Estimated by a model fitted to DFT

## crystalline InGaZnO4, with Ga and Zn ordered in rows, Mg on the Ga sublattice adjacent to the B-on-Zn substitution
ML-predicted HSE06 results
remark: shallow levels aren't counted
transition level above valence band (+1/0): 0.27 eV

## zinc-blende GaP in #216, manganese at an interstitial site paired with vanadium at an interstitial site
ML-HSE06 results
binding energy (positive if they attract) (Mn_i(0) + vanadium_i(+1) → Mn_i–vanadium_i(+1)): 0.8 eV

## α-SnO in P4/nmm, Fe_Sn-Li_Sn pair
ML-estimated HSE06 results
complex binding energy with E_F at mid-gap: 0.34 eV

## HfO2 in Pca21, nearest-neighbour pair of Na on the Hf sublattice and a single N atom replacing O
ML-HSE06 results
binding energy for N_O(-1) + Na_Hf(-3) → N_O–Na_Hf(-4): -0.82 eV

## 4H-SiC, Cl substituting for C as a nearest neighbour of Hf occupying one C site
estimated HSE06 results
binding energy (positive if they attract) (Fermi level at mid-gap): 0.5 eV

## silicon, Bi on Si's site next to Pd on Si's site
ML-HSE06 results
remark: shallow levels aren't counted
0/-1 ionization level above the VBM: 0.88 eV

## 2H-WSe2 in P63/mmc, complex of substitutional O on the Se sublattice and Ta substituting for W
ML-estimated HSE06 results
remark: shallow levels aren't counted
thermodynamic 0/-1 level above the valence band: 0.07 eV

## Ga2O3 in C2/m, vacancy-mediated K diffusion, β-phase, on Ga's site, paired with a vacancy of Ga, charge -5
estimated r2SCAN results
diffusion barrier: 2.28 eV

## alpha-Al2O3 in R-3c, nearest-neighbor pair of a Cu interstitial and substitutional Ni on the Al sublattice
ML-predicted HSE06 results
E_B (neutral): 6.65 eV

## In2O3, Mn on In moving with a neighbouring V_In in the +1 charge state, bixbyite
ML-predicted r2SCAN results
activation energy for migration: 2.85 eV

## tetragonal ZrO2, Ga_O + V_O complex with charge +1
ML-r2SCAN results
migration barrier: 2.56 eV

## rutile SnO2, La_Sn-V_O complex
ML-estimated HSE06 results
binding energy at E_F = the conduction band's bottom: 0.7 eV

## wurtzite AlN in P63mc, As_N-Mg_Al pair
ML-predicted HSE06 results
binding energy (positive if they attract) (between neutral defects): 1.48 eV

## zinc-blende GaAs in F-43m, single Na interstitial directly beside the Co interstitial
ML-predicted HSE06 results
remark: shallow levels aren't counted
location of ε(+2/0) above the valence band edge: 1.27 eV

## AlAs, diffusing Cd interstitials [+2], zinc-blende
surrogate r2SCAN results
migration energy: 0.81 eV

## cubic GaSb, nearest-neighbor pair of a Ge atom occupying a Ga site and F in place of one Sb atom
ML-HSE06 results
remark: shallow levels aren't counted
ε(+1/-1) measured down from the conduction band edge: 0.34 eV

## bixbyite Y2O3, substitutional Ti on the Y site as a nearest neighbour of Ti substituting for Y
ML-HSE06 results
remark: shallow levels aren't counted
(0/-1) level measured from the valence band maximum: 4.94 eV

## β-Si3N4, nearest-neighbor pair of interstitial K and an Y atom occupying a Si site
ML-estimated HSE06 results
defect-pair binding energy for Y_Si(0) + K_i(+1) → Y_Si–K_i(+1): 0.53 eV

## ZnSe in F-43m, W interstitial in charge state 0, zinc-blende
ML-r2SCAN results
kinetic barrier to long-range diffusion: 1.16 eV

## tetragonal SrTiO3 in I4/mcm, complex of C on the O site and Fe on the Ti site
ML-HSE06 results
equilibrium binding energy at the host's own trapped hole's level: 0.15 eV

## Hf0.5Zr0.5O2 in hafnia's polar orthorhombic form, with Hf and Zr in alternate (001) planes, 1NN complex of B on the Zr sublattice with Te at a site normally held by O
ML-HSE06 results
reaction energy gain for B_Zr(+1) + Te_O(+4) → B_Zr–Te_O(+5): 5.29 eV

## 2H-WS2 in P63/mmc, complex of the Li_i defect and the Mn-on-W substitution at nearest-neighbour separation
ML-predicted HSE06 results
remark: shallow levels aren't counted
+1/0 thermodynamic level (from VBM): 0.38 eV

## wurtzite GaN, Mn interstitial as a nearest neighbour of one Sn atom in place of a host Ga atom
ML-estimated HSE06 results
remark: shallow levels aren't counted
ε(+4/+3) above the valence band maximum: 0.04 eV

## Y3Al5O12 in Ia-3d, interstitial bromine diffusion, garnet, charge -1
ML-estimated HSE06 results
migration barrier: 0.93 eV